Properties predicted by machine learning for possibly hypothetical materials.

| crystal | theory | electron barrier [eV] |
|---|---|---|
| Zn(0001) bonded to scheelite-structured PbWO4(101) | ML-r2SCAN+rVV10 with HSE06 band edges | 1.79 |